Surrogate-model predictions

ML-predicted DFT-HSE06 run on ZnSe, interstitial Br diffusion, q = +1 finished: migration barrier = 0.83 eV
ML-predicted DFT-HSE06 run on GaN, interstitial Zn diffusion, q = 0 finished: migration barrier = 0.75 eV
ML-predicted DFT-r2SCAN run on InP, interstitial N diffusion, q = -1 finished: migration barrier = 1.55 eV
ML-predicted DFT-r2SCAN run on TiO2 (No. 136), interstitial I diffusion, rutile, q = -1 finished: migration barrier = 1.17 eV